Calculated results with some random noise added

{"compound": "4H-SiC", "space_group": "P6_3mc, No. 186", "system": "defect pair of Cl replacing C and vanadium replacing Si", "method": "approximate HSE06 hybrid DFT", "remark": "Cl_C–vanadium_Si(+4) may not be converged; at or just beyond a band edge in HSE06", "trap level Et − Ev (4+/3+) [eV]": -0.69}
{"compound": "BN", "space_group": "F-43m", "system": "nearest-neighbour configuration of Be on the B sublattice and a single B vacancy", "method": "approximate HSE06", "remark": "Be_B–v_B(-3) may not be converged; Be_B–v_B can rearrange into a lower defect", "binding energy of the pair in charge state -3 [eV]": -1}
{"compound": "β-Si3N4", "system": "complex of P on the Si site and an extra, interstitial H atom", "method": "approximate HSE06", "remark": "some electrons of P_Si–H_i(-4) may be the host's own; P_Si–H_i(-4) may not be converged", "location of ε(-2/-4) above the valence band edge [eV]": 5.38}
{"compound": "sinoite (Si2N2O)", "system": "N_O-N_O pair", "method": "approximate HSE06", "+1/0 level, VBM-referenced [eV]": 1.64}
{"compound": "wurtzite GaN", "space_group": "P63mc", "system": "nearest-neighbour configuration of As at a site normally held by N and In at a site normally held by Ga", "method": "approximate HSE06", "binding energy with the Fermi level at the conduction band's bottom [eV]": 0.1}
{"compound": "2H-WS2", "space_group": "P63/mmc", "system": "nearest-neighbor pair of Nb on the W site and N at a S site", "method": "approximate HSE06", "charge-conserving binding energy for N_S(-1) + Nb_W(-1) → N_S–Nb_W(-2) [eV]": -0.75}
{"compound": "low quartz (SiO2)", "system": "Ga substituting for Si and a single Ge atom replacing Si side by side", "method": "approximate HSE06", "association energy for Ga_Si(-1) + Ge_Si(0) → Ga_Si–Ge_Si(-1) [eV]": -0.06}
{"compound": "monoclinic ZrO2", "system": "nearest-neighbour pair of Y substituting for Zr and Si substituting for Zr", "method": "approximate HSE06", "remark": "some electrons of Si_Zr–Y_Zr(-3) may be the host's own", "E(-1/-3) − E_VBM [eV]": 5.17}
{"compound": "HfZrO4", "space_group": "Pc", "system": "nearest-neighbor pair of a H_i interstitial and Si on the Hf site, an ordered alloy", "method": "approximate HSE06", "+1/-1 transition level relative to the CBM (downward) [eV]": 1.99}
{"compound": "InGaZnO4", "space_group": "P2/m", "system": "complex of Li in place of one Zn atom and a Ga vacancy, an ordered alloy", "method": "approximate HSE06", "remark": "Li_Zn–v_Ga(0) can rearrange into a lower defect; Li_Zn–v_Ga can rearrange into a lower defect; the host may rearrange around v_Ga(0); v_Ga can rearrange into a lower defect", "E_B (neutral) [eV]": 1}
{"compound": "Sc2O3", "space_group": "Ia-3", "system": "H migration by the interstitial mechanism, bixbyite, charge -1", "method": "approximate HSE06", "hopping barrier for long-range diffusion (in all three dimensions) [eV]": 1.92}
{"compound": "cubic GaP", "system": "Si on Ga's site next to Si on Ga's site", "method": "approximate HSE06", "pair binding energy (Si_Ga(+1) + Si_Ga(+1) + e⁻ → Si_Ga–Si_Ga(+1)) [eV]": 0.27}
{"compound": "2H-MoS2", "space_group": "P63/mmc", "system": "1NN complex of the C_S substitutional defect with a single H interstitial", "method": "approximate HSE06", "binding energy (Fermi level at the valence band's top) [eV]": 1.79}
{"compound": "zinc-blende InP", "space_group": "F-43m", "system": "complex of the Si_In substitutional defect and an empty P lattice site at nearest-neighbour separation", "method": "approximate HSE06", "position of the +1/0 level above the VBM [eV]": 0.76}
{"compound": "WSe2", "space_group": "P63/mmc", "system": "silicon migration by the interstitial mechanism, bulk 2H, charge 0", "method": "approximate r2SCAN", "activation energy for migration (within the (0 0 1) plane) [eV]": 0.98}
{"compound": "ZrSiO4", "space_group": "I41/amd", "system": "Ti_int in charge state +4, zircon-type", "method": "approximate r2SCAN", "remark": "In r2SCAN a form with the displaced host atom further from the guest, or the host further rearranged, lies up to 0.6 eV below the lowest compact form", "activation energy for migration (along [0 0 1]) [eV]": 0.16}
{"compound": "ZnSe", "space_group": "F-43m", "system": "migration of interstitial K, zinc-blende, charge +1", "method": "approximate HSE06", "activation energy for migration (in all three dimensions) [eV]": 0.49}
{"compound": "monoclinic HfO2", "system": "W at a Hf site next to an O vacancy", "method": "approximate HSE06", "remark": "some electrons of W_Hf–v_O(-3) may be the host's own; some electrons of W_Hf(-3) may be the host's own", "binding energy evaluated at the conduction band's bottom [eV]": 1.98}
{"compound": "Ge", "system": "diffusing As interstitials carrying total charge +1, diamond-cubic", "method": "approximate r2SCAN", "diffusion barrier (in all three dimensions) [eV]": 0.11}
{"compound": "rutile SnO2", "system": "In on the Sn site paired with a vacant O site", "method": "approximate HSE06", "binding energy of the +1 complex [eV]": 0.85}
{"compound": "CdTe", "space_group": "F-43m", "system": "Sn migration by the interstitial mechanism, zinc-blende, charge +2", "method": "approximate HSE06", "hopping barrier for long-range diffusion (in all three dimensions) [eV]": 0.82}
{"compound": "diamond cubic Si", "space_group": "Fd-3m", "system": "Te atom occupying a Si site paired with a Cl atom at an interstitial site", "method": "approximate HSE06", "remark": "Te_Si–Cl_i(+3) is lower with its parts further apart; at or just beyond a band edge in HSE06", "ε(+3/+1) above the valence band maximum [eV]": 0.05}
{"compound": "wurtzite AlN", "space_group": "P63mc", "system": "vacant N site and the S_N substitutional defect on neighbouring sites", "method": "approximate HSE06", "binding energy of the pair in charge state 0 [eV]": 0.91}
{"compound": "Ag", "space_group": "Fm-3m", "system": "vacancy-mediated Nb diffusion, fcc, on Ag's site, paired with a vacancy of Ag", "method": "approximate r2SCAN", "rate-limiting migration barrier (in all three dimensions) [eV]": 0.69}
{"compound": "NiSi2", "system": "vacancy-mediated Ti_Ni (V_Ni partner), fluorite-type", "method": "approximate r2SCAN", "remark": "In r2SCAN the search met a form with two or more host atoms on other elements' sites, 1.3 eV under the path's top; The r2SCAN search in 96 sites also met a path whose top is at only about 2.2 eV", "migration energy (at least along [1 0 1]) [eV]": 2.46}
{"compound": "α-Al2O3", "space_group": "R-3c", "system": "nearest-neighbour configuration of the Zn-on-Al substitution and Zn on the Al sublattice", "method": "approximate HSE06", "E_B (neutral) [eV]": 0.06}
{"compound": "beta-Ga2O3", "space_group": "C2/m", "system": "complex of Be substituting for Ga and the S-on-O substitution at nearest-neighbour separation", "method": "approximate HSE06", "remark": "S_O(+4) may not be converged; the host may rearrange around S_O(+4)", "fixed-charge binding energy (q = +3) [eV]": 3.5}
{"compound": "MgO", "space_group": "Fm-3m", "system": "vacancy-mediated Na diffusion, rock-salt, on Mg's site, paired with a vacancy of Mg, charge -3", "method": "approximate r2SCAN", "remark": "The guest and the vacancy have formal charges of one sign, so they may repel, and be kept together only by the definition", "migration barrier (in all three dimensions) [eV]": 1.54}
{"compound": "cuprite Cu2O", "system": "magnesium substituting for copper", "method": "approximate HSE06", "remark": "the host may rearrange around Mg_Cu(-1)", "E(0/-1) − E_VBM [eV]": 1.16}
{"compound": "cubic Y2O3", "system": "F on the O sublattice next to Ge at a site normally held by Y", "method": "approximate HSE06", "transition level above valence band (-1/-2) [eV]": 5.05}
{"compound": "bixbyite In2O3", "system": "single F interstitial paired with one F atom in an interstitial position at nearest-neighbour distance", "method": "approximate HSE06", "remark": "F_i–F_i(0) can rearrange into a lower defect; F_i–F_i can rearrange into a lower defect; F_i can rearrange into a lower defect", "E_B (neutral) [eV]": 0.39}
{"compound": "hafnon, HfSiO4", "system": "La_Hf substitution next to Ti at a Hf site", "method": "approximate HSE06", "pair binding energy (La_Hf(-1) + Ti_Hf(-2) → La_Hf–Ti_Hf(-3)) [eV]": -0.46}